Crystal	Space group	Theory	Lateral contraction ratio ν
hexagonal Ni2Co6Ca3SrP8	P63/mmc, #194	ML-r2SCAN	0.233
orthorhombic SrSi6O8	Imm2, #44	ML-r2SCAN	0.260
tetragonal Mn12Hf	I4/mmm, #139	ML-r2SCAN	0.141
Mn2CaS3	Cc	ML-r2SCAN	0.365
Ta3Nb2	I4/mmm	ML-r2SCAN	0.376
monoclinic Li7H12O10SZn	Cc, #9	ML-r²SCAN+rVV10	0.293
SrGeP3O2N5	P21/c	ML-r2SCAN	0.235
monoclinic PtPdRb2	P21/m, #11	ML-r2SCAN	0.315
hexagonal Pd5Ir	P-62m, #189	ML-r2SCAN	0.373
rhombohedral Cu8MgLa3	R3m, #160	ML-r2SCAN	0.368
RaIF	P4/nmm	ML-r²SCAN+rVV10	0.278
tetragonal Ag12Gd	I4/mmm, #139	ML-r2SCAN	0.373